Machine-learning estimates for known or invented materials.

AuRh2S5 [Cmcm, #63] by ML-r²SCAN+rVV10 → reflectivity (633 nm) 41 %
Al2Mg2Ba [P4/nmm, #129] by ML-r²SCAN → reflectivity (633 nm) 52 %
CaYGa2 [P4/mmm] by ML-r²SCAN → reflectivity (633 nm) 59 %
Al12LiLa4 [Im-3m, #229] by ML-r²SCAN → reflectivity (633 nm) 64 %